Estimated by a model fitted to DFT

1. delafossite CuCrO2 (11-20)/orthorhombic Ag2O3 (110): ML-predicted r2SCAN+rVV10 work of separation per unit area 2.06 J m⁻²
2. tetragonal PbTiO3 (100)/PuBr3-type DyCl3 (010): ML-predicted r2SCAN+rVV10 work of separation per unit area 0.37 J m⁻²
3. I-42d CuInTe2(110) on F-43m GaN(110): ML-predicted r2SCAN+rVV10 work of separation per unit area 1.06 J m⁻²
4. Ag (111)/calcite-structured MgCO3 (10−14) stack: ML-predicted r2SCAN+rVV10 (remark: this method failed a lab check: a work of adhesion's change between two substrates) interface separation energy 0.47 J m⁻²